Estimates for ideal, clean interfaces

Task: estimate the ML-predicted r²SCAN+rVV10 result for hexagonal NbN (10-11) on ScSe (100).
Answer: work of separation per unit area 2.45 J/m²

Task: estimate the ML-predicted r²SCAN+rVV10 result for the CuAu (101)/NaCl (110) (rock salt type) interface (remark: this method failed a lab check: a work of adhesion's change between two substrates).
Answer: interface separation energy 0.48 J/m²

Task: estimate the ML-predicted r²SCAN+rVV10 result for Pm-3m Ba3SnO(110) on P4mm PbTiO3(100) (remark: this method failed a lab check: work of separation).
Answer: work of separation per unit area 1 J/m²

Task: estimate the ML-predicted r²SCAN+rVV10 result for Cm InGa3N4(010) [wurtzite (11-20)] on P4/nmm CaHBr(001).
Answer: work of separation per unit area 0.54 J/m²

Task: estimate the ML-predicted r²SCAN+rVV10 result for OsAs2 (010) on MgGeP2 (110).
Answer: work of separation per unit area 1.85 J/m²

Q: What does ML-predicted r²SCAN+rVV10 give for Pm-3m KMgF3(100) on I-42m Cu2HgGeS4(001)?
A: The work of separation per unit area is 0.43 J/m².

Q: What does ML-predicted r²SCAN+rVV10 give for the Au (111)/Sr-terminated SrZrO3 (101) (orthorhombic perovskite type) interface (remark: this method failed a lab check: a work of adhesion's change between two substrates)?
A: The interface separation energy is 0.85 J/m².

Task: estimate the ML-predicted r²SCAN+rVV10 result for Mo3Si (100) on monoclinic HfZrO4 (001) [ferroelectric hafnia (100)] (remark: this method failed a lab check: work of separation).
Answer: work of separation per unit area 2.07 J/m²

Task: estimate the ML-predicted r²SCAN+rVV10 result for hexagonal La (0001) on NaI (100) (remark: this method failed a lab check: work of separation).
Answer: work of separation per unit area 0.45 J/m²

Task: estimate the ML-predicted r²SCAN+rVV10 result for HfTe2 (0001) on NaYS2 (10-11) (remark: this method failed a lab check: work of separation).
Answer: work of separation per unit area 0.26 J/m²

Task: estimate the ML-predicted r²SCAN+rVV10 result for Nb5N6 (0001) on CoB (001).
Answer: work of separation per unit area 2.82 J/m²

Q: What does ML-predicted r²SCAN+rVV10 give for P6/mmm ThIr5(0001) on R-3 In6WO12(0001) (remark: this method failed a lab check: work of separation)?
A: The work of separation per unit area is 2.22 J/m².

Q: What does ML-predicted r²SCAN+rVV10 give for the Ca (111)/MoN (0001) (δ-MoN type) interface (remark: this method has passed no lab check, and failed one on pairs that react)?
A: The interface separation energy is 3.47 J/m².

Q: What does ML-predicted r²SCAN+rVV10 give for Pnnm RuAs2(101) on Fm-3m NaCl(100)?
A: The work of separation per unit area is 0.34 J/m².

Q: What does ML-predicted r²SCAN+rVV10 give for ScGe (010) on Ti5Si3 (0001)?
A: The work of separation per unit area is 2.41 J/m².

Task: estimate the ML-predicted r²SCAN+rVV10 result for Pd (111) on MoP2 (010).
Answer: work of separation per unit area 3.09 J/m²

Task: estimate the ML-predicted r²SCAN+rVV10 result for LaGa2 (0001) on PtCoO2 (0001).
Answer: work of separation per unit area 5.08 J/m²

Q: What does ML-predicted r²SCAN+rVV10 give for CoAl (100) on ScRh3 (100)?
A: The work of separation per unit area is 6.2 J/m².

Task: estimate the ML-predicted r²SCAN+rVV10 result for Ni (110) on NaI (100) (remark: this method failed a lab check: work of separation).
Answer: work of separation per unit area 0.78 J/m²

Q: What does ML-predicted r²SCAN+rVV10 give for P-3m1 MgI2(01-11) on P63mc AlN(10-10)?
A: The work of separation per unit area is 0.7 J/m².

Task: estimate the ML-predicted r²SCAN+rVV10 result for Mo2N (101) on RbO (001) (remark: this method failed a lab check: work of separation).
Answer: work of separation per unit area 0.4 J/m²

Task: estimate the ML-predicted r²SCAN+rVV10 result for Nb2B3 (010) on AlN (10-10) (remark: this method failed a lab check: work of separation).
Answer: work of separation per unit area 2.65 J/m²

Q: What does ML-predicted r²SCAN+rVV10 give for NdMg2 (110) on TiS2 (0001) (remark: this method failed a lab check: work of separation)?
A: The work of separation per unit area is 2.13 J/m².

Q: What does ML-predicted r²SCAN+rVV10 give for YB2 (11-20) on FePt (001)?
A: The work of separation per unit area is 3.69 J/m².